Surrogate-model predictions

crystal	method	work per unit area to separate the interface into two free surfaces [J m⁻²]
P63/mmc Zr(0001) on I4/mcm Nb5Ge3(101)	ML-r2SCAN+rVV10	3.81
orthorhombic Mo2C(010) deposited on cubic HoTl(111)	ML-r2SCAN+rVV10	3.45